# Output of a DFT surrogate for real and hypothetical materials (not calculations)

BaSr2Ge3Au3 [P-3m1], (10-10) surface | ML-r²SCAN | surface energy 0.87 J/m2
TaP (001) deposited on SnO2 (100) | ML-r2SCAN+rVV10 with HSE06 band edges (remark: this method failed a lab check) | electron barrier -0.51 eV
Rb2Sc2NpS6 [C2/m] | ML-r2SCAN+rVV10 | mean electron effective mass 5.4 m_e
In0.1875Al0.8125As0.1875Sb0.8125/In0.375Al0.5Ga0.125As0.5Sb0.5 heterojunction (substrate: InAs(001)) | ML-HSE06 with spin–orbit coupling (remark: this method failed a lab check) | electron barrier from the first layer into the second -0.48 eV
zinc germanium phosphide (ZnGeP2) [I-42d, tetragonal], O incorporated on the P sublattice (O_P) | ML-HSE (remark: further charges may be stable) | transition level above valence band (0/-1) 0.98 eV
vanadium(V) oxide (V2O5) [Pnma, orthorhombic] | ML-r2SCAN+rVV10 | mean electron effective mass 2.9 m_e
Be3TeSe2 [Cc], (010) surface, from the bulk band edges | ML-r2SCAN+rVV10 | ionization energy 5.75 eV
NaLi17O9 [Imm2, orthorhombic], (150) surface, from the bulk band edges | ML-r²SCAN | ionization energy 4.00 eV
Tl2LaPuO2Se2 [P4mm, tetragonal] | ML-r²SCAN | mean electron effective mass 6.1 m_e
LaSe (100) on top of Hf2Ge (112) | ML-r2SCAN+rVV10 (remark: this method failed a lab check) | work of separation 1.77 J/m²
NiAlO2 [R-3m, rhombohedral], (01-12) surface | ML-r2SCAN+rVV10 | ionization energy 4.19 eV
HfVOs [Imma, orthorhombic] | ML-r²SCAN | predicted band gap 0.00 eV
Cd0.5Mg0.5S0.5Se0.5/InP heterojunction (substrate: InP(001)) | ML-HSE06 with spin–orbit coupling (remark: this method failed a lab check) | hole barrier from the first layer into the second -1.01 eV
Pb2BiIn3S8 [C2/m] | ML-r²SCAN | bulk modulus 59 GPa
FeAl6 (001) on top of Ti (10-11), coincidence cell 4 | ML-r2SCAN+rVV10 (remark: this method failed a lab check) | work of separation 3.87 J/m²
β-Al0.5In0.25Ga1.25O3/β-Al0.5Ga1.5O3 on β-Ga2O3(001) | an ML model of a dielectric-dependent hybrid with spin–orbit coupling (remark: this method failed a lab check) | hole barrier from the first layer into the second 0.04 eV
magnesium perchlorate (Mg(ClO4)2) [Cc, monoclinic] | ML-HSE | predicted band gap 7.77 eV
Al4GeO8 [C2/m, monoclinic], Ni in an interstitial position (Ni_i) | an ML model of the study of a defect (r2SCAN, against HSE06's band edges) (remark: further charges may be stable) | defect's formation energy in mid-gap, under the growth that favours it 1.94 eV
SrPd2In [P63/mmc] | ML-r²SCAN | shear modulus 25.2 GPa
CaCrBeB2 [I-4m2, tetragonal] | ML-r²SCAN | bulk modulus 85 GPa
CuCoV4O12 [Cm, monoclinic] | ML-r2SCAN+U | mean electron effective mass 8.2 m_e
CuInGe2P4 [Pmn21], (110) surface | ML-r²SCAN | surface energy 0.68 J/m2
LuScTa2O8 [P2, monoclinic] | ML-r²SCAN | bulk modulus 176 GPa
Ac2PTe [P4/nmm, tetragonal] | ML-r²SCAN | bulk modulus 57 GPa